# Learned estimates of DFT results for materials that may not exist

With ML-r2SCAN meta-GGA, we obtain for ordered KAl0.5In0.5O2 (P6_3/mmc, hexagonal) an effective mass of electrons of 0.41 m_0. With ML-r2SCAN+rVV10, we obtain for Rb8TlHgBr6Cl5 (R-3c) an effective mass of electrons of 1.70 m_0.